ML estimates for possibly hypothetical materials (not first-principles results).

ML-DFT-HSE06 predicts that Ba3 Ge1 O5 (#140) has a high-frequency relative permittivity of 3.49.